Surrogate-model predictions for known or invented materials

ML-r²SCAN run on Al12C4LaN8Sc2 (P-3m1) finished: intrinsic resistivity at 300 K = 24.8 micro-ohm cm
ML-r2SCAN on a learned potential's paths run on In3Ir2 (P-3m1), In hopping between interstitial positions, path: the easiest finished: migration barrier = 0.73 eV
ML-r²SCAN run on Ba2Pd5Si4 (C2/m) finished: intrinsic resistivity at 300 K = 77 micro-ohm cm
ML-r2SCAN+rVV10 run on Os(0001)/1L-PtSe2 junction finished: unrelaxed work of separation W_sep = 1.75 J/m2